Formula  Functional  Remark  Ideal work of separation [J/m^2]
Cu (001) bonded to anti-anatase-type Mo2N (100)  ML-r2SCAN+rVV10  this method failed a lab check  3.06
Ru (0001) bonded to SiO2 (111) (α-cristobalite type)  ML-r2SCAN+rVV10  this method failed a lab check  0.93
Al (111) bonded to Ca-ended orthorhombic perovskite-type CaSnO3 (010)  ML-r2SCAN+rVV10  this method failed a lab check  1.10
Al3Sc (111) bonded to SiO2 (101) (α-cristobalite type)  ML-r2SCAN+rVV10  this method failed a lab check  0.24